tetragonal NaLiMgV2PdF12 (P-421m, tetragonal); ML-DFT (r2SCAN); electron effective mass 22 m₀
interface of GaP0.375Sb0.625 with In0.3125Al0.6875As on a (110) In0.9375Ga0.0625P substrate; ML-HSE06+SOC (remark: this method failed a lab check); conduction band lineup (In0.3125Al0.6875As measured from GaP0.375Sb0.625) 0.0 eV
orthorhombic HfInSbTe5Mo2 (Aea2, orthorhombic); ML-optB86b-vdW; estimated electronic band gap 0.3 eV
rhombohedral Mg7BeV8F48 (R3m, rhombohedral); ML-DFT (r2SCAN); estimated electronic band gap 0.6 eV
AlCr2AgO8 (Pnnm), temperature: 300; ML-DFT (r2SCAN); isotope-pure κph at T = 300 K, averaged over directions (BTE, r2SCAN) 1.8 W/(m·K)
Ca3AlSi11Pd (P42/mcm), neutral Si vacancy, Si-rich; ML-DFT (r2SCAN); formation energy 0.4 eV
amorphous Ge–Te (44 at.% Ge and 56 at.% Te); ML-r2SCAN+D3 (remark: a learned potential made the glass); estimated electronic band gap ignoring tail states 0.9 eV
hexagonal Be9O6N2 (P63/mmc, hexagonal), La at the O position (LaO), in the growth regime where the defect forms most readily; ML-r2SCAN with HSE06 band edges (remark: further charges may be stable); defect formation energy at mid-gap 6.9 eV
Cs9K3HfSc2MnS18 (P21/c); ML-r2SCAN+rVV10; estimated electronic band gap 0.6 eV
monoclinic DyLuTaAl3O10 (P21/c, monoclinic); ML-DFT (r2SCAN); high-frequency dielectric constant ε∞ 3.9
Pnma Ir2Si(010) on Cc Ga2Se3(010); ML-r2SCAN+rVV10 with HSE06 band edges (remark: this method failed a lab check); Schottky barrier Φn 0.9 eV
tetragonal AgGaS2(103)/orthorhombic LaInO3(110), fit 2; ML-r2SCAN+rVV10 (remark: this method failed a lab check); ideal work of separation 1.4 J/m2
triclinic Ba6Sr2Al4Ga (-111) (P1, triclinic); ML-r2SCAN+rVV10; surface formation energy 0.5 J/m2
SbAuTi3Cl (P-3m1), (11-21) surface; ML-r2SCAN+D4; E_vac − EF 4.0 eV
monoclinic NdB3O6 (neodymium metaborate) (P21/c, monoclinic); ML-DFT (r2SCAN); high-frequency dielectric constant ε∞ 3.4
monoclinic ScTa2S4 (Cm, monoclinic); ML-DFT (r2SCAN) (remark: without LO-TO splitting); maximum zone-center phonon frequency (no LO-TO splitting) 404 cm^-1